Estimated by a model fitted to DFT

4H-CSi, gallium incorporated on the silicon sublattice paired with germanium incorporated on the carbon sublattice ($\mathrm{Ga_{Si}}$–$\mathrm{Ge_{C}}$) by surrogate HSE06 (remark: shallow levels aren't counted) => transition level above valence band (0/-1) 1.28 eV
Si, fluorine interstitial paired with a lithium interstitial ($\mathrm{F_{i}}$–$\mathrm{Li_{i}}$) by ML-HSE06 (remark: shallow levels aren't counted) => transition level above valence band (+2/0) 0.29 eV
zinc oxide ZnO, cadmium incorporated on the zinc sublattice paired with magnesium incorporated on the zinc sublattice ($\mathrm{Cd_{Zn}}$–$\mathrm{Mg_{Zn}}$) by ML-predicted HSE06 (remark: shallow levels aren't counted) => transition level above valence band (+1/0) 0.3 eV
corundum (Al$_{2}$O$_{3}$), beryllium incorporated on the aluminum sublattice paired with a fluorine interstitial ($\mathrm{Be_{Al}}$–$\mathrm{F_{i}}$) by ML-estimated HSE06 (remark: shallow levels aren't counted) => transition level above valence band (+2/+1) 0.35 eV
o-HfO$_{2}$ (space group Pca2$_{1}$), tungsten incorporated on the hafnium sublattice paired with a lithium interstitial ($\mathrm{W_{Hf}}$–$\mathrm{Li_{i}}$) by ML-predicted HSE06 (remark: shallow levels aren't counted) => transition level above valence band (-3/-5) 5.64 eV
baddeleyite (O$_{2}$Zr), tellurium incorporated on the oxygen sublattice paired with a vacancy on the zirconium sublattice ($\mathrm{Te_{O}}$–$\mathrm{V_{Zr}}$) by surrogate HSE06 (remark: shallow levels aren't counted) => transition level above valence band (0/-2) 2.49 eV
beta-N$_{4}$Si$_{3}$, germanium incorporated on the silicon sublattice paired with niobium incorporated on the silicon sublattice ($\mathrm{Ge_{Si}}$–$\mathrm{Nb_{Si}}$) by estimated HSE06 (remark: shallow levels aren't counted) => transition level above valence band (-1/-2) 4.57 eV
zinc-blende CdTe (space group F-43m), C on Cd's site next to S on Te's site by ML-estimated HSE06 (remark: shallow levels aren't counted) => transition level above valence band (+2/0) 0.76 eV
wurtzite AlN (space group P63mc), Mn on Al's site next to interstitial vanadium (V, which isn't a vacancy) by ML-estimated HSE06 (remark: shallow levels aren't counted) => transition level above valence band (+2/+1) 1.9 eV
magnesium oxide MgO, aluminum incorporated on the magnesium sublattice paired with a fluorine interstitial ($\mathrm{Al_{Mg}}$–$\mathrm{F_{i}}$) by ML-predicted HSE06 (remark: shallow levels aren't counted) => transition level above valence band (+2/+1) 0.23 eV
wurtzite BeO (space group P6$_{3}$mc), barium incorporated on the beryllium sublattice paired with phosphorus incorporated on the oxygen sublattice ($\mathrm{Ba_{Be}}$–$\mathrm{P_{O}}$) by estimated HSE06 (remark: shallow levels aren't counted) => transition level above valence band (+5/+4) 0.16 eV
zinc-blende BN, calcium incorporated on the boron sublattice paired with a beryllium interstitial ($\mathrm{Ca_{B}}$–$\mathrm{Be_{i}}$) by ML-predicted HSE06 (remark: shallow levels aren't counted) => transition level above valence band (+1/-1) 5.1 eV
cubic O$_{3}$Y$_{2}$ (space group Ia-3), molybdenum incorporated on the yttrium sublattice paired with phosphorus incorporated on the oxygen sublattice ($\mathrm{Mo_{Y}}$–$\mathrm{P_{O}}$) by ML-predicted HSE06 (remark: shallow levels aren't counted) => transition level above valence band (+1/0) 2.9 eV
alpha-quartz SiO2 (space group P3221), As on Si's site next to Ca on Si's site by surrogate HSE06 (remark: shallow levels aren't counted) => transition level above valence band (+1/0) 1.57 eV
bixbyite In$_{2}$O$_{3}$, sulfur incorporated on the oxygen sublattice paired with silicon incorporated on the indium sublattice ($\mathrm{S_{O}}$–$\mathrm{Si_{In}}$) by ML-predicted HSE06 (remark: shallow levels aren't counted) => transition level above valence band (+3/+1) 1.5 eV
HfSiO4 (space group I41/amd), Y on Si's site next to interstitial H by surrogate HSE06 (remark: shallow levels aren't counted) => transition level above valence band (+1/0) 0.78 eV